Estimates only: a machine-learned model predicted what each named method would give, and no value below is a calculation or measurement. Some random noise has been added.

System: a complex of the Nb_i defect and a single Al interstitial at nearest-neighbour separation in SiGe, ordered as zinc blende (the real alloy is random); functional: ML-HSE06; pairing energy (isolated neutral defects minus neutral pair, positive if bound): 0.4 eV.
Density functional theory with ML-HSE06 puts the pairwise binding energy for the nearest-neighbour pair of a single S atom replacing Si and vanadium on the Si sublattice in Si (Fd-3m) (remark: all defects neutral) at about 1.9 eV.
Turning to the Au_i defect immediately neighbouring the Ca-on-Si substitution in SiGe, ordered as zinc blende (the real alloy is random), the ML-HSE06 neutral binding energy (referenced to the two isolated neutral defects, positive if pairing is favoured) amounts to 2.6 eV.
System: substitutional Re and Hf on a host lattice site side by side in Si; functional: ML-HSE06; defect binding energy (pair and separate parts all uncharged, positive means bound): about 1.79 eV.
The entry for the defect in silicon made by adding the Zn_i defect to the vacancy-dopant cluster ZnV records the ML-HSE06 sequential binding energy (energy with which the preformed neutral cluster holds one further neutral interstitial) as 4.7 eV.
Entry for one Cr atom in place of a host Ge atom adjacent to a vacancy left by a missing Si atom in SiGe, ordered as zinc blende (the real alloy is random): ML-HSE06 association energy (energy released on pairing, with all species neutral) = 1.9 eV.
Note on the defect in silicon made by adding the Li_i defect to the vacancy-dopant cluster Se2V (remark: all defects neutral): interstitial trapping energy with ML-HSE06 is 1.5 eV.
